crystal	space group	system	theory	remark	result
amorphous Ta71Ir29 oxide	-	-	ML-r2SCAN+rVV10	a learned potential made the glass	density 7.72 g/cm³
GaS monolayer/Td-WTe2	-	-	ML-r2SCAN+rVV10 with HSE06 band edges	this method failed a lab check	electron barrier height 1.09 eV
intermetallic Ti3NbGaIr7 (001) surface	P-4m2, no. 115	-	ML-r2SCAN meta-GGA	-	E_vac − EF 4.50 eV
CaSnO3/LaScO3 interface, strained to KNbO3 (001)	-	-	an ML model of a dielectric-dependent hybrid + spin-orbit coupling	this method failed a lab check	band offset CBM(LaScO3) − CBM(CaSnO3) 2.24 eV
Y2FePt4Ge3 (yttrium iron platinum germanide)	P-4m2, no. 115	-	ML-r2SCAN meta-GGA	-	unscreened plasma frequency 2.99 eV
intermetallic Co3NiPt5 (001) surface	I4mm, no. 107	-	ML-r2SCAN meta-GGA	-	E_vac − EF 5.16 eV
a-Na–Ge–B–Si–O (15.2 at.% Na, 14 at.% Ge, 8 at.% B, 5.1 at.% Si and 57.7 at.% O)	-	-	ML-r2SCAN with HSE06's shift	a learned potential made the glass; this method failed a lab check	predicted Tauc gap 4.78 eV
Ca3Ti2In3Cu2Pt16	C2/m	-	ML-r2SCAN meta-GGA	-	unscreened plasma frequency 2.93 eV
Al	P63/mmc	dilute Mo solute	ML-r2SCAN meta-GGA	-	E_sol relative to the pure solute element -0.71 eV
Li2CaSeO5	Pnma, no. 62	-	ML-HSE06 with spin-orbit coupling where it matters, over all directions	-	average electron effective mass 0.67 m_e
Sn0.125Si0.875/Sn0.0625Ge0.9375 interface, strained to GaAs (110)	-	-	ML-HSE06 + spin-orbit coupling	this method failed a lab check	band offset VBM(Si0.875Sn0.125) − VBM(Ge0.9375Sn0.0625) -0.57 eV
BaCa3(BO3)2F2	P1, no. 1	-	ML-r2SCAN meta-GGA	without LO-TO splitting	highest optical phonon frequency at Γ 1289 1/cm
Bi(0001)/BaO-terminated BaZrO3(001)	-	-	ML-r2SCAN+rVV10 with HSE06 band edges	-	electron barrier height 2.84 eV
Mn4VGe2SbO12	Cc, no. 9	-	ML-PBE0	without LO-TO splitting	highest optical phonon frequency at Γ 790 1/cm
V3Zr3B8 (vanadium zirconium boride)	Pmm2, no. 25	-	ML-r2SCAN meta-GGA	-	formation energy per atom -0.92 eV atom⁻¹
SnBi3O2 (tin bismuth oxide)	P6_3mc, no. 186	-	ML-r2SCAN meta-GGA	-	unscreened plasma frequency 3.03 eV
Y2Mn2O3Se2	I4/mmm	(001) surface	ML-r2SCAN meta-GGA	-	surface energy σ 0.68 J/m²
Pnma LaLuO3(001) on F-43m BP(110)	-	-	ML-r2SCAN+rVV10	this method failed a lab check	separation work 2.12 J/m²
Cu3RhF9 (copper rhodium fluoride)	Cc, no. 9	-	ML-r2SCAN meta-GGA	-	εs 6.6
Zn2TiO4 (zinc titanium oxide)	C2/c, no. 15	O-site vacancy	ML-r2SCAN with HSE06 band edges	further charges may be stable	(1−/0) thermodynamic transition level above the valence band edge 3.68 eV
Al3VO7 (aluminum vanadium oxide)	C2, no. 5	-	ML-r2SCAN meta-GGA	-	εs 10.4
C4H6HgN8S2	P2_1/c, no. 14	-	ML-r2SCAN+rVV10	-	valence-band hole effective mass 5.1 m_e
NaF(100) [Fm-3m]/BaSnO3(110) [Pm-3m] heterojunction	-	-	ML-r2SCAN+rVV10 with HSE06 band edges	-	band offset VBM(NaF) − VBM(BaSnO3) -2.24 eV
CsBeP (cesium beryllium phosphide)	P6_3/mmc, no. 194	-	ML-r2SCAN meta-GGA	-	predicted bandgap energy 1.19 eV
intermetallic Mg6Ag3Zn (10-2) surface	P2_1/m, no. 11	-	ML-r2SCAN meta-GGA	-	E_vac − EF 3.93 eV
monolayer α-In2Se3 (tetrahedral In down) on As(01-12)	-	-	ML-r2SCAN+rVV10	-	energy per unit area to separate the interface into unrelaxed slabs 0.28 J/m²
Y4SnPTe2	P2/m, no. 10	-	ML-r2SCAN+rVV10	-	shear modulus 43.7 GPa
Al0.8125In0.1875As/Cd0.6875Hg0.3125S interface, strained to GaAs (110)	-	-	ML-HSE06 + spin-orbit coupling	this method failed a lab check	band offset CBM(Hg0.3125Cd0.6875S) − CBM(In0.1875Al0.8125As) -1.06 eV
Ca(SH)I	P6_3mc, no. 186	-	ML-r2SCAN+rVV10	-	predicted bandgap energy 4.18 eV
Na2Cu2TeO6 (110) surface	C2/m, no. 12	-	ML-r2SCAN meta-GGA	-	surface energy σ 0.73 J/m²
TiNi2Ga–SiGe(110) interface	-	-	ML-r2SCAN with HSE06 band edges	this method failed a lab check	electron barrier height 0.55 eV
In(101) [I4/mmm] deposited on Al4Ge3(0001) [R-3m]	-	-	ML-r2SCAN+rVV10	this method failed a lab check	separation work 1.08 J/m²